Rough figures, taken from calculations and perturbed at random

Task: estimate the approximate HSE06 hybrid DFT result for the P_{C}–P_{Si} complex in 4H-silicon carbide.
Answer: binding energy (positive if they attract) (between neutral defects) 1.17 eV

Task: estimate the approximate HSE06 hybrid DFT result for Ge on Si's site next to S on Si's site in diamond cubic Si (Fd-3m).
Answer: binding energy (positive if they attract) (Ge_Si(0) + S_Si(+1) → Ge_Si–S_Si(+1)) 0.23 eV

Task: estimate the approximate HSE06 hybrid DFT result for the Ga_{As}–Li_{i} complex in gallium arsenide.
Answer: transition level above valence band (+1/0) 0.41 eV

Task: estimate the approximate HSE06 hybrid DFT result for the C_{O}–v_{O} complex in alpha-quartz silica (#154) (remark: C_O–v_O(-1) has rearranged away from the named sites).
Answer: binding energy (positive if they attract) (C_O(-1) + v_O(0) → C_O–v_O(-1)) 1.58 eV

Q: What does approximate HSE06 hybrid DFT give for the Ga_{Al}–Hf_{Al} complex in aluminum nitride?
A: The transition level below conduction band (+1/0) is 1.13 eV.

Task: estimate the approximate HSE06 hybrid DFT result for the S_{C}–S_{C} complex in diamond (carbon).
Answer: binding energy (positive if they attract) (S_C(0) + S_C(+1) → S_C–S_C(+1)) 1.11 eV

Task: estimate the approximate HSE06 hybrid DFT result for the La_{Hf}–Nb_{Hf} complex in monoclinic hafnium oxide (#14) (remark: the host may rearrange around La_Hf(+1)).
Answer: binding energy (positive if they attract) (La_Hf(+1) + Nb_Hf(+1) → La_Hf–Nb_Hf(+2)) -0.04 eV

Q: What does approximate HSE06 hybrid DFT give for the C_{O}–Cl_{O} complex in monoclinic zirconia (#14) (remark: a level of C_O–Cl_O may be missing)?
A: The transition level below conduction band (+3/-1) is 2.52 eV.

Task: estimate the approximate r2SCAN meta-GGA result for As migration by the interstitial mechanism in InP (F-43m) (zinc-blende, charge +1) (remark: The lowest form's or the saddle's largest moves, in the smaller cell and then in HSE06, add up to over 0.8 Å, so HSE06's value is less sure).
Answer: migration barrier (in all three dimensions) 0.47 eV

Task: estimate the approximate HSE06 hybrid DFT result for the C_{Al}–O_{i} complex in alpha-alumina.
Answer: transition level above valence band (+2/+1) 1.35 eV

Task: estimate the approximate HSE06 hybrid DFT result for the Al_{Ga}–v_{Ga} complex in β-gallium oxide (remark: the host may rearrange around Al_Ga–v_Ga(-2); Al_Ga–v_Ga can rearrange into a lower defect).
Answer: transition level above valence band (-1/-2) 1.6 eV

Task: estimate the approximate r2SCAN meta-GGA result for Fe migration by the vacancy mechanism in In2O3 (Ia-3) (bixbyite, on In's site, paired with a vacancy of In, charge -3, unpaired electrons: 5).
Answer: migration barrier (in all three dimensions) 1.32 eV

Q: What does approximate HSE06 hybrid DFT give for Pt migration by the interstitial mechanism in La2O3 (P-3m1) (hexagonal, charge 0)?
A: The migration barrier (within the (0 0 1) plane) is 1.13 eV.

Task: estimate the approximate HSE06 hybrid DFT result for the K_{Sn}–Na_{Sn} complex in α-tin monoxide (#129).
Answer: binding energy (positive if they attract) (between neutral defects) -0.18 eV

Q: What does approximate HSE06 hybrid DFT give for the In_{Ga}–Mg_{Ga} complex in gallium nitride (remark: a level of In_Ga–Mg_Ga(0) may be missing)?
A: The binding energy (positive if they attract) (between neutral defects) is -0.02 eV.

Q: What does approximate r2SCAN meta-GGA give for interstitial vanadium diffusion in germanium (q=+2, unpaired electrons: 3)?
A: The migration barrier (in all three dimensions) is 0.7 eV.